Approximate values from a learned model for real and hypothetical materials:

compound & symmetry & functional & index of refraction for c-polarized light (589 nm) \\
\hline
BaNi2Ti2O7 & Fmm2 & ML-r2SCAN+U shifted to the HSE06 gap & 2.22 \\
TiSnP$_6$Se$_7$ & Cmc2$_1$ & ML-r2SCAN+rVV10 shifted to the HSE06 gap & 3.54 \\
Li2SnPbCl6 & R3 & ML-r2SCAN shifted to the HSE06 gap & 2.00 \\
Ca$_5$CeN$_5$ & Pbcm & ML-r2SCAN shifted to the HSE06 gap & 2.73 \\
K$_3$Bi$_3$ZrS$_8$ & R-3m & ML-r2SCAN+rVV10 shifted to the HSE06 gap & 2.52 \\
BaSr$_2$B$_6$O$_{12}$ & P-6 & ML-r2SCAN shifted to the HSE06 gap & 1.58 \\
Ca4CdS5 & P1 & ML-r2SCAN+rVV10 shifted to the HSE06 gap & 2.33 \\
Li$_2$TlCeBr$_6$ & R3 & ML-r2SCAN shifted to the HSE06 gap+SOC & 1.79 \\
Y$_5$Si$_3$O$_{12}$N & P2$_1$/m & ML-r2SCAN+U shifted to the HSE06 gap & 1.88 \\
Mg2AuCsS4 & I-42m & ML-r2SCAN shifted to the HSE06 gap & 2.18 \\
LiLaPH & P4/nmm & ML-r2SCAN shifted to the HSE06 gap & 3.80 \\
RaCa$_2$Se$_3$ & C2/m & ML-r2SCAN+rVV10 shifted to the HSE06 gap & 2.37 \\
Rb$_4$Na$_5$AlHg$_2$F$_{18}$ & C2/c & ML-r2SCAN shifted to the HSE06 gap & 1.51 \\
MnLu$_2$O$_4$ & P-31m & ML-r2SCAN+U shifted to the HSE06 gap & 1.98 \\
BaY2S4 & Pnma & ML-r2SCAN+rVV10 shifted to the HSE06 gap & 2.44 \\
InGa$_3$N$_4$ & P3m1 & ML-r2SCAN shifted to the HSE06 gap & 2.53 \\
La$_3$Y$_3$Ge$_2$Bi$_2$Se$_{14}$ & P-1 & ML-r2SCAN+rVV10 shifted to the HSE06 gap & 3.60 \\
CoVO4 & I-4 & ML-r2SCAN+U shifted to the HSE06 gap & 2.04 \\
Ca$_3$Cu$_2$O$_4$F$_2$ & I4/mmm & ML-r2SCAN shifted to the HSE06 gap & 1.76 \\
TlBaF$_5$ & P2$_1$2$_1$2$_1$ & ML-r2SCAN+rVV10 shifted to the HSE06 gap & 1.65 \\
NaTiF5 & C2/c & ML-r2SCAN shifted to the HSE06 gap & 1.51 \\
K$_3$WO$_3$F$_3$ & R3 & ML-r2SCAN shifted to the HSE06 gap & 1.59 \\
Sr3Sc3Cu2AgTe6S3 & Pnma & ML-r2SCAN+rVV10 shifted to the HSE06 gap & 3.55 \\
La$_4$MgOS$_6$ & P6$_3$mc & ML-r2SCAN shifted to the HSE06 gap & 2.54 \\